Learned estimates of DFT results for possibly hypothetical materials

Crystal & Space group & Case & Theory & Remark & Result \\
\hline
Si0.53125Ge0.4375Sn0.03125/GaP0.625Sb0.375 on GaAs0.5625P0.4375(001) & - & - & ML-HSE06 with spin–orbit coupling & this method failed a lab check & electron barrier from the first layer into the second 0.31 eV \\
Mo(110) in contact with SnO$_{2}$(101) & - & - & ML-r2SCAN+rVV10 with HSE06 band edges & - & electron barrier -0.31 eV \\
amorphous Si94Al4Ti2 oxide & - & - & ML-DFT (r2SCAN) & a learned potential made the glass & predicted gap with tail states 4.30 eV \\
Pt(110)/arsenene monolayer contact & - & - & ML-r2SCAN+rVV10 with HSE06 band edges & this method failed a lab check & electron barrier 0.88 eV \\
GaAlAs2 & P-4m2 & Pd on Ga's site & ML-r2SCAN with HSE06 band edges & further charges may be stable & transition level above valence band (0/-1) 0.72 eV \\
amorphous SrO-Y$_{2}$O$_{3}$-SiO$_{2}$ (molar ratio 63:23.5:13.6) & - & - & an ML model of a learned potential & - & density 4.42 g/cm³ \\
Sr$_{2}$NiSiN & No. 11 & - & ML-DFT (r2SCAN) & - & predicted band gap 0.00 eV \\
Mn$_{2}$GaPt(103) surface & No. 123 & - & ML-DFT (r2SCAN) & - & surface energy 1.48 J/m2 \\
Ta$_{3}$AlC$_{2}$(0001)/Ga$_{2}$AsP(100) [zincblende (110)] contact & - & - & ML-r2SCAN+rVV10 with HSE06 band edges & this method failed a lab check & electron barrier 0.69 eV \\
amorphous Ni33Si26Zr41 & - & - & ML-DFT (r2SCAN) & a learned potential made the glass & formation energy -0.59 eV/atom \\
VCu(100) surface & No. 65 & - & ML-DFT (r2SCAN) & - & surface energy 2.27 J/m2 \\
BaPd2Zn3 & P6/mmm & - & ML-r2SCAN+rVV10 & - & bulk modulus 82 GPa \\